Machine-learning estimates for real and hypothetical materials (not calculations)

With ML-r²SCAN, we obtain for Ba₂Zr₈Mn₂In₅Ag₃ (space group P3m1) a least unscreened plasma energy over polarisations of 0.89 eV.
With ML-r2SCAN+rVV10, we obtain for ScBi₂BrO₃ (space group P6₃mc) a sunlight absorbed by an opaque piece of 69.2 %.
Calculations on the lead hafnium oxide Pb₃HfO₈ (space group P2/c) with ML-r2SCAN+rVV10 yield a net moment of 0.000 μB per atom.
With ML-r²SCAN, we obtain for the hafnium nickel phosphide HfNi₄P₂ (space group P4₂/mnm) a vibrational free energy (100 K) of 39.3 meV/atom.